Crystal	Symmetry	Functional	Estimated band-gap energy [eV]
C₁₄Ag₁₆NiO₂P₂Se₄	R3	ML-DFT-HSE06	0.47